Machine-learning estimates, not calculations

With ML-HSE06, we obtain for a Be_Sn substitution paired with a Li atom at an interstitial site in rutile SnO2 (P42/mnm) (remark: shallow levels aren't counted) a thermodynamic +2/+1 level above the valence band of 0.1 eV.
Calculations on interstitial Li and the Li interstitial side by side in diamond-cubic Ge with ML-predicted HSE06 yield a binding energy (positive if they attract) (Li_i(+1) + Li_i(+1) + 2 e⁻ → Li_i–Li_i(0)) of 0 eV.
Calculations on Be replacing a Hf atom next to a S atom occupying an O site in baddeleyite-type HfO2 with surrogate HSE06 yield a binding energy for all-neutral constituents of 4.46 eV.
Calculations on Cl replacing an O atom next to a Li atom at an interstitial site in α-Al2O3 with ML-HSE06 (remark: shallow levels aren't counted) yield a transition level above valence band (+2/0) of 6.92 eV.